Calculated results with some random noise added

approximate HSE06 predicts that a complex of substitutional Si on the Hf sublattice and Si at a Hf site in monoclinic HfO2 [P21/c] has a binding energy for all-neutral constituents of 0.92 eV.

approximate HSE06 predicts that the Cl_O-V_O pair in α-Al2O3 (remark: the host may rearrange around Cl_O–v_O(-1); the host may rearrange around Cl_O(-1)) has an energy lowering upon pairing, Cl_O(-1) + v_O(0) → Cl_O–v_O(-1) of 2.03 eV.

approximate HSE06 gives Al on Si's site next to O on N's site in β-Si3N4 a binding energy associated with Al_Si(-1) + O_N(+1) → Al_Si–O_N(0) of 2.12 eV.

approximate HSE06 gives Be on Si's site next to Cl on C's site in 4H-SiC [P63mc] an energy of the +1/0 transition below the conduction band bottom of 0.59 eV.

approximate HSE06 gives a nearest-neighbor pair of S in place of one O atom and Be replacing a Ga atom in β-Ga2O3 a distance of the +1/-1 level below the conduction band of 1.99 eV.

approximate HSE06 gives Si replacing an As atom next to Si replacing an As atom in zinc-blende GaAs a complex binding energy for total charge -1 of 0.02 eV.

approximate HSE06 gives F on O's site next to a vacancy of O in tetragonal SnO a E_B (neutral) of -0.03 eV.

approximate HSE06 gives substitutional Be on the Ga site paired with the Li-on-Ga substitution at nearest-neighbour distance in wurtzite GaN [P63mc] (remark: the host may rearrange around Be_Ga–Li_Ga(0)) a binding energy of the 0 complex of 1.5 eV.